Ge on O's site in KC3O4N3 (space group C2/m) was studied in ML-DD-RSH-CAM (remark: further charges may be stable), where its E(+1/0) - E_VBM equals 1.13 eV.